La5C4 in #87; ML-r²SCAN; reflectivity (650 nm) 41.2 %
Zr2NbB6 in #191; ML-r²SCAN; reflectivity (650 nm) 50.6 %
Sc6RhGa5 in #65; ML-r²SCAN; reflectivity (650 nm) 56.1 %
ZrAuInSr in #47; ML-r²SCAN; reflectivity (650 nm) 49.6 %
CaNi2P2 in #123; ML-r²SCAN; reflectivity (650 nm) 44.7 %
Bi4Pd3Ga in #25; ML-r²SCAN; reflectivity (650 nm) 69.7 %
RhMo2Cu in F-43m; ML-r²SCAN; reflectivity (650 nm) 63.6 %
Sr2AgAu4Ge3 in #115; ML-r²SCAN; reflectivity (650 nm) 53.9 %